Surrogate-model predictions

At the estimated r²SCAN+rVV10 level, orthorhombic SrNbO3 (010) on a B20 PdGa (100) substrate shows a work of separation of 1.94 J m-2. According to estimated r²SCAN+rVV10, trigonal Er2O2Se (01-11) on a fergusonite GdNbO4 (010) substrate has a work of separation of 0.88 J m-2. At the estimated r²SCAN+rVV10 level, tetragonal Sr3Ti2O7 (001) on a monoclinic Te2O5 (001) substrate shows a work of separation of 0.52 J m-2. At the estimated r²SCAN+rVV10 level, tetragonal V3B2 (201) on a cubic YB6 (110) substrate shows a work of separation of 4 J m-2. According to estimated r²SCAN+rVV10, P6/mmm YSi2(10-10) on Fd-3m Ge(111) (remark: this method failed a lab check: work of separation) has a work of separation of 1.38 J m-2. According to estimated r²SCAN+rVV10, tetragonal Mo5Si3 (100) on a cubic Ta3Al2C (100) substrate has a work of separation of 4.44 J m-2. According to estimated r²SCAN+rVV10, hexagonal Ho (10-10) on a L12 NbIr3 (100) substrate has a work of separation of 4.98 J m-2. According to estimated r²SCAN+rVV10, rhombohedral NaHoS2 (0001) on a tetragonal YPO4 (100) substrate has a work of separation of 0.44 J m-2.